Surrogate-model predictions

Formula  Method  Remark  Result
ScGe2(010) on a CaSe(100) substrate  ML-r2SCAN+rVV10  this method failed a lab check: work of separation  work of interfacial separation 0.72 J m-2
BAs(110) on a LaScO3(001) substrate  ML-r2SCAN+rVV10  -  work of interfacial separation 1.89 J m-2
Cu(100) on a NdMg2(111) substrate  ML-r2SCAN+rVV10  -  work of interfacial separation 2.44 J m-2
TbHg(100) on a CaF2(110) substrate  ML-r2SCAN+rVV10  this method failed a lab check: work of separation  work of interfacial separation 0.98 J m-2
Ti2N(110) on a CuBSe2(101) substrate  ML-r2SCAN+rVV10  this method failed a lab check: work of separation  work of interfacial separation 3.07 J m-2
Ce(001) on ThO2(111) (fluorite structure)  ML-r2SCAN+rVV10  this method failed a lab check: a work of adhesion's change between two substrates  work of separation (WoS) 1.4 J m-2
Fe4N(100) on a NbTe2(20-1) substrate  ML-r2SCAN+rVV10  -  work of interfacial separation 1.83 J m-2
SrZrN2(10-14) on a SrF2(110) substrate  ML-r2SCAN+rVV10  -  work of interfacial separation 0.55 J m-2
Cu3Al(100) on an YAg(110) substrate  ML-r2SCAN+rVV10  -  work of interfacial separation 2.64 J m-2
Ta3B2(110) on a LaTaO4(001) substrate  ML-r2SCAN+rVV10  this method failed a lab check: work of separation  work of interfacial separation 1.99 J m-2
Ag(111) on V-ended V3Si(001) (A15 structure)  ML-r2SCAN+rVV10  this method has passed no lab check, and failed one on pairs that react  work of separation (WoS) 2.3 J m-2
Ta2Se3(10-1) on a Cu2GeSe3(010) substrate  ML-r2SCAN+rVV10  this method failed a lab check: work of separation  work of interfacial separation 0.43 J m-2
Ag2SiS3(10-1) on an ε-GaSe(0001) substrate  ML-r2SCAN+rVV10  -  work of interfacial separation 0.26 J m-2
ZrPtGe(001) on a ZrH2(101) substrate  ML-r2SCAN+rVV10  -  work of interfacial separation 2.49 J m-2
Sb(0001) on a CsO(010) substrate  ML-r2SCAN+rVV10  this method failed a lab check: work of separation  work of interfacial separation 0.43 J m-2
CoB(001) on a Ru5Si3(100) substrate  ML-r2SCAN+rVV10  -  work of interfacial separation 4.72 J m-2
TiGe2(111) on a Ni2Si(001) substrate  ML-r2SCAN+rVV10  -  work of interfacial separation 2.89 J m-2
Pm-3m SrMg(100) on P213 RhSi(100)  ML-r2SCAN+rVV10  -  work of interfacial separation 2.27 J m-2
ZrSe3(001) on a BaWO4(001) substrate  ML-r2SCAN+rVV10  -  work of interfacial separation 0.28 J m-2
Ga2Se3(010) on a BiAlO3(11-20) substrate  ML-r2SCAN+rVV10  -  work of interfacial separation 1.22 J m-2
YTaO4(001) on a BiGaO3(001) substrate  ML-r2SCAN+rVV10  -  work of interfacial separation 1.41 J m-2
HfW2(110) on a Fe(110) substrate  ML-r2SCAN+rVV10  -  work of interfacial separation 4.48 J m-2
Al2O3(0001) (corundum structure)/Cu3Au(111) interface  ML-r2SCAN+rVV10  this method failed a lab check: a work of adhesion's change between two substrates  work of separation (WoS) 1.29 J m-2
Pd3P2S8(0001) on a SrY2O4(100) substrate  ML-r2SCAN+rVV10  -  work of interfacial separation 0.33 J m-2